Approximate values: calculated results with some random noise added.

At the approximate HSE06 hybrid DFT level, the binding energy (positive if they attract) (Fermi level at mid-gap) for Si on As's site next to Si on As's site in cubic BAs (F-43m) is about -0.62 eV.
With the approximate r²SCAN+rVV10 functional, the unrelaxed work of separation for the W (111)–1L GaSe interface (remark: the sheet didn't stay whole) works out to about 3.4 J/m².
Method: approximate r2SCAN meta-GGA; property: top of the highest hop in which the guest moves; structure: vacancy-mediated Ag diffusion on the Ta sublattice in rock salt tantalum carbide (No. 225) (remark: The lowest form has the vacancy as far from the guest as the definition allows, so they may repel, and be kept together only by the definition); value: 0.61 eV.
Checked the approximate r²SCAN+rVV10 with HSE06 band edges valence offset (film less substrate) for the SiC (110) (F-43m)/LaGaO3 (001) (Pnma) heterointerface and got about 2.0 eV.
The table lists the approximate r²SCAN+rVV10 with HSE06 band edges conduction offset (film less substrate) for the AlF3 (10-14) (R-3c)/PbS (110) (Fm-3m) heterointerface as about 3.52 eV.
The approximate HSE06 hybrid DFT number for the migration barrier (along [0 0 1]) of vacancy-mediated S diffusion on the O sublattice in rutile tin dioxide (No. 136, 2+ charge state) is about 2.58 eV.
With exchange and correlation described by approximate HSE06 hybrid DFT, the migration barrier (in all three dimensions) for N migration by the interstitial mechanism in MgO (Fm-3m, rock-salt, charge +1, unpaired electrons: 2) is 2.55 eV.
The approximate r2SCAN meta-GGA data give the migration barrier (along [0 0 1]) for Ag diffusing interstitially in rutile tin dioxide (No. 136, 1+ charge state) as about 0.2 eV.
The unrelaxed work of separation for crystalline HfAlC2/HfO2, with 7 O/nm² at the interface (remark: a learned potential made the glass), according to approximate r2SCAN meta-GGA, is about 2.7 J/m².
Going by approximate HSE06 hybrid DFT, the transition level above valence band (0/-1) for an O vacancy paired with a Zr-on-Sc substitution in cubic scandia (No. 206) should be 5.45 eV.
The metastable transition level below conduction band (+3/+2) that approximate HSE06 hybrid DFT assigns to a F-on-O substitution paired with a C-on-O substitution in monoclinic hafnia is 3.45 eV.
For SnSe2/ZrNCl bilayer, the approximate r²SCAN+rVV10 with HSE06 band edges electron barrier from the lower sheet into the upper is -0.9 eV.
The table lists the approximate HSE06 + SOC electron barrier from the first layer into the second for the junction between GaSb and In0.125Ga0.875As0.125Sb0.875 (substrate: GaSb(001)) as -0.3 eV.
Note that the approximate r2SCAN meta-GGA segregation energy (from the interior of Si) for the Si0.75Ge0.25/Si(110) heterostructure with an interfacial Ge or Si atom replaced by Tl (impurity sheet density 1.19×10¹⁴ cm⁻²) (remark: the alloy is an ordered stand-in) is -0.08 eV.
For the junction between MgSeTe (Te fraction 0.9375) and CdSTe (Te fraction 0.9375) (substrate: MgTe(001)), the electron barrier from the first layer into the second at the approximate HSE06 + SOC level of theory is -1.03 eV.
